Output of a DFT surrogate for real and hypothetical materials.

monoclinic Mg2Be4Hg3TeSe7 in P21/c, #14; ML-r2SCAN; hole polaron binding 37 meV
AlCdAgHgS4 in P-1; ML-r2SCAN; hole polaron binding 52 meV
monoclinic Na2Cu2GeS4 in P2/c, #13; ML-r2SCAN; hole polaron binding 63 meV
BPSe4 in P-42c; ML-r2SCAN+rVV10 and r2SCAN; hole polaron binding 15.2 meV
Bi2O2(SeO3) in P1; ML-r2SCAN; hole polaron binding 198 meV
hexagonal La3LiCS7 in P63, #173; ML-r2SCAN; hole polaron binding 84 meV
monoclinic Ca2CdAs2 in P21, #4; ML-r2SCAN+rVV10 and r2SCAN; hole polaron binding 20.6 meV
orthorhombic MgZn2Se3 in Imm2, #44; ML-r2SCAN+rVV10 and r2SCAN; hole polaron binding 35 meV
monoclinic Ca2BiBr in C2/c, #15; ML-r2SCAN; hole polaron binding 33 meV
monoclinic Ag2MgGeTe4 in Cm, #8; ML-r2SCAN+rVV10 and r2SCAN; hole polaron binding 6.0 meV
AcScSe3 in R3m; ML-r2SCAN+rVV10 and r2SCAN; hole polaron binding 34 meV
tetragonal Ba2HInO4 in P4/mmm, #123; ML-r2SCAN; hole polaron binding 245 meV
hexagonal Ca3Ga3(BO3)5 in P63mc, #186; ML-r2SCAN; hole polaron binding 487 meV
rhombohedral CsYTe2 in R-3m, #166; ML-r2SCAN+rVV10 and r2SCAN; hole polaron binding 33 meV
Ba2IrO4 in P4/mmm; ML-r2SCAN; hole polaron binding 235 meV
PtSrSeS2 in C2/m; ML-r2SCAN+rVV10 and r2SCAN; hole polaron binding 24.6 meV